Ta2Ca2Ba3Ge2O12 in Pbca
functional: ML-r2SCAN meta-GGA
rigidity modulus: 52 GPa

two-layer Cr3S4 slab
functional: ML-r2SCAN+rVV10
remark: this method failed a lab check
interfacial work of separation: 0.366 J m-2

InZr4C2 in P4/mmm
functional: ML-PBEsol with spin–orbit coupling
ρ(300 K): 32.0 micro-ohm cm

monolayer GaTe on PdTe2
functional: ML-r2SCAN+rVV10
energy per unit area to separate the interface into unrelaxed slabs: 0.26 J m-2

Si0.21875Ge0.78125/Si0.875Ge0.125 on Si(001)
functional: ML-HSE06 with spin–orbit coupling
remark: this method failed a lab check
CBM of Si0.875Ge0.125 relative to Si0.21875Ge0.78125: -0.24 eV

VTa9O25 in I-4, Si_V defect
functional: ML-r2SCAN with HSE06 band edges
remark: further charges may be stable
(0/-) level relative to the valence band maximum: 0.94 eV

ZrSc5N4(02-21) surface in P-3m1
functional: ML-RPBE
adsorption energy of atomic carbon at the GGA-RPBE level: 0.84 eV

Pm7Co4Fe(001) surface in P-1
functional: an ML model of the study of adsorption in HSE06+D4 (starting from r2SCAN's structures)
ΔE_ads(OH) at the HSE06-D4 level: -2.23 eV

GaCsH2AsO4F3 in C2/c
functional: ML-r2SCAN meta-GGA
heat of formation: -2.00 eV atom⁻¹

ordered Sr0.5Ca0.5B2C in Immm
functional: ML-r2SCAN meta-GGA
free-carrier plasma frequency: 3.33 eV

Cr4Mg2B2Se8S3 in P-1
functional: ML-r2SCAN meta-GGA
valence-band hole effective mass: 1.71 mₑ

amorphous Ge0.17Te0.51Se0.32
functional: ML-r2SCAN+rVV10
remark: a learned potential made the glass
per-atom formation energy: -0.01 eV atom⁻¹

Li2C2N8·2H2O in P-1, As_N defect, in the growth regime where the defect forms most readily
functional: ML-r2SCAN with HSE06 band edges
remark: further charges may be stable
energy of defect formation with the Fermi level at the gap centre: 2.06 eV

TaO2 (100) deposited on Cd (0001)
functional: ML-r2SCAN+rVV10
remark: this method failed a lab check
separation work: 0.53 J m-2

amorphous Te46Bi35Ti10Fe9 oxide
functional: ML-r2SCAN meta-GGA
remark: a learned potential made the glass
static k value: 24.3

Ra2Zn2In4Si2S11 in Cmcm
functional: ML-r2SCAN+rVV10
ε_s: 19.9

(Ga,Tc)O_x-inserted amorphous SiO2/HfO2 (inserted cations: 75% Ga, 25% Tc)
functional: ML-r2SCAN meta-GGA
remark: a learned potential made the glass; this method failed a lab check; the HfO2 is largely crystalline
threshold voltage shift: 0.019 V

NiHf in P3m1, interchange of one Ni atom and one Hf atom, charge: 0
functional: ML-r2SCAN meta-GGA
formation energy of a pair of neighbouring anti-site defects: 3.12 eV

WO8P2 in C2/m, F_O defect
functional: ML-r2SCAN+rVV10 with HSE06 band edges
remark: further charges may be stable
(+/0) level relative to the valence band maximum: 2.58 eV

HfW2 (110) deposited on hexagonal CuI (11-20)
functional: ML-r2SCAN+rVV10
remark: this method failed a lab check
separation work: 2.35 J m-2

PdOF2 in Pca2_1, v_F defect
functional: ML-DD-RSH-CAM
remark: further charges may be stable
(+/0) level relative to the valence band maximum: 1.05 eV

two-layer TaCl2 slab
functional: ML-r2SCAN+rVV10
remark: this method failed a lab check
interfacial work of separation: 0.241 J m-2

manganese(II) selenide in Pm-3m, interchange of one Mn atom and one Se atom, charge: 0
functional: ML-r2SCAN meta-GGA
formation energy of a pair of neighbouring anti-site defects: 6.09 eV

interface of β-Al0.75In0.5Ga0.75O3 with β-Al0.25In0.25Ga1.5O3, coherently strained to (−201)-oriented β-In0.5Ga1.5O3
functional: an ML model of a dielectric-dependent hybrid with spin–orbit coupling
remark: this method failed a lab check
CBM of β-Al0.25In0.25Ga1.5O3 relative to β-Al0.75In0.5Ga0.75O3: -0.23 eV

HfMnCuNi2Se7 in I222
functional: ML-r2SCAN meta-GGA
rigidity modulus: 18.2 GPa

AlBiO3 in I4/mcm
functional: ML-HSE06 hybrid DFT
ε_s: 92

A15 W (110)/SrTiO3 (100) interface
functional: ML-r2SCAN+rVV10 with HSE06 band edges
remark: this method failed a lab check
n-SBH: 0.31 eV

amorphous 81.7HfO$_2$·11.8Y$_2$O$_3$·6.5P$_2$O$_5$
functional: ML-r2SCAN meta-GGA
remark: a learned potential made the glass
static k value: 16.8

Cu2Pb6SrSe2S6(-111) surface in P1, from the bulk band edges
functional: ML-r2SCAN meta-GGA
E_vac − E_VBM: 4.49 eV

β-Ga2O3/β-Al0.25In0.5Ga1.25O3 on β-Ga2O3(001)
functional: an ML model of a dielectric-dependent hybrid with spin–orbit coupling
remark: this method failed a lab check
VBM of β-Ga2O3 relative to β-Al0.25In0.5Ga1.25O3: -0.19 eV

AgNbO3/CaTiO3 on SrTiO3(001)
functional: an ML model of a dielectric-dependent hybrid with spin–orbit coupling
remark: this method failed a lab check
VBM of AgNbO3 relative to CaTiO3: 0.88 eV

Co2LaAs3(11-1) surface in C2/c
functional: ML-r2SCAN+rVV10
surface formation energy: 1.09 J m-2